# Output of a DFT surrogate

## FeSn on AlGaN2(0001)
ML-r²SCAN with HSE06 band edges results
remark: this method failed a lab check
electron barrier: 1.5 eV

## Er on Ga2AsSb(110)
ML-r²SCAN with HSE06 band edges results
remark: this method failed a lab check; 4f levels left out
electron barrier: 0.0 eV

## YAu/InAlP2(001) Schottky contact
ML-r²SCAN with HSE06 band edges results
remark: this method failed a lab check
electron barrier: 0.8 eV

## Ni2In/diamond(111) Schottky contact
ML-r²SCAN with HSE06 band edges results
remark: this method failed a lab check
electron barrier: 4.1 eV

## Ni2In on AlGaSb2(110)
ML-r²SCAN with HSE06 band edges results
remark: this method failed a lab check
electron barrier: 0.5 eV

## Ta on AlN(000-1)
ML-r²SCAN with HSE06 band edges results
remark: this method failed a lab check
electron barrier: 1.7 eV

## NbCrN/zinc oxide (0001) Schottky contact
ML-r²SCAN with HSE06 band edges results
remark: this method failed a lab check
electron barrier: -0.6 eV

## Pd3Pb/silicon(110) Schottky contact
ML-r²SCAN with HSE06 band edges results
remark: this method failed a lab check
electron barrier: 0.6 eV